Throughout this document, values are a machine-learned model's estimates of what the named functional would produce, not calculations or measurements. Some random noise has been added.

If you need the film-substrate work of separation (including relaxation, with the impurity remaining on the surface where it is more stable) for the interface between Os (0001) and CaF2 (111) (fluorite structure) containing 10.1 silicon atoms per square nanometre (remark: this method failed a lab check: a work of adhesion's change between two substrates), estimated r2SCAN+rVV10 gives about 0.43 J/m^2.
Within estimated r2SCAN meta-GGA, the relaxed work of separation for Tl (0001) on KBr (001) (rock salt structure) with aluminum at 1/2 monolayer coverage where the two meet (remark: not checked against measurements) comes to 0.07 J/m^2.
Q: What is the estimated r2SCAN+rVV10 work of separation after relaxation for Pt (111) deposited over fluorine impurities at 4.2e14 cm⁻² on Ni2B (101) (CuAl2 structure) (remark: this method has passed no lab check, and failed one on pairs that react)? A: 2.2 J/m^2.
According to estimated r2SCAN meta-GGA, the relaxed separation work (lower of the values for leaving the impurity on the film or on the substrate) for the Ir (111)/MoB2 (10-14) (rhombohedral MoB2 structure) junction incorporating an amount of chlorine equivalent to 1/4 ML (remark: not checked against measurements) equals about 0.64 J/m^2.
